Estimates, from a fitted model

ML-estimated band gap [eV]:
Hg₇.₅As₃.₆P₀.₄Cl₆: 1.9
NaScSe1.99S0.01O6: 5.5
KEuSb: 0.78
GeSnLa₂Te₅: 0.47
CdZn₄Se₄O: 2.1
Sr₀.₇Pb₀.₃O: 2.9
InAgTeSe: 1.0
Zn₂W₃O₈: 1.8
Na2.8KCeSe1.2: 1.3
Fe₂Nd₈O₁₅: 2.7
ZnIn₂S₀.₉₉Te₃.₀₁: 1.6
Co0.04Sc1.96Ti2O7: 3.0
Ca3Al2N3.68Ta0.32: 2.9
Sr₂As₄(TeO₆)₃: 4.1
BaAg₁.₈₈Ni₀.₁₂GeS₄: 2.0
B₂O₁₅Sb₃Y₃: 4.2